Approximate values from a learned model for known or invented materials (not simulated directly).

ML-r2SCAN+U and HSE06 gives Be₂VO₃(PO₄) (Cm) a max. coupling kt² of 13.27 %.
ML-r²SCAN predicts that BaGeSi₃O₉ (P-6c2) has a max. coupling kt² of 0.02 %.
ML-r2SCAN+U+rVV10 and HSE06 gives CoCaS₂ (P-4m2) a max. coupling kt² of 2.35 %.
ML-r2SCAN+rVV10 and r2SCAN gives LiCaGa₃GeSe₈ (I-4) a max. coupling kt² of 2.28 %.
ML-r²SCAN predicts that BaCaCr₂O₈ (I-4m2) has a max. coupling kt² of 0.09 %.
ML-r²SCAN predicts that La₃MgInS₇ (P6₃) has a max. coupling kt² of 15.36 %.
ML-r2SCAN+rVV10 and r2SCAN predicts that stannite Ag₂CdSnS₄ has a max. coupling kt² of 2.05 %.
ML-r2SCAN+U and HSE06 predicts that Cs₂ZrSiO₄ (Cmc2₁) has a max. coupling kt² of 0.33 %.